| Compound | Symmetry | Method | Shear modulus μ [GPa] |
|---|---|---|---|
| Ce2AlCo3Ge7 | P4/mmm, #123 | ML-DFT (r2SCAN) | 63 |
| YMg2P2 | P-3m1, #164 | ML-DFT (r2SCAN) | 51 |
| Sr2Rh4AgSn3 | P-4m2, #115 | ML-DFT (r2SCAN) | 28.0 |
| Fe6Mo6Cl2O25 | P2, #3 | ML-DFT (r2SCAN) | 31.7 |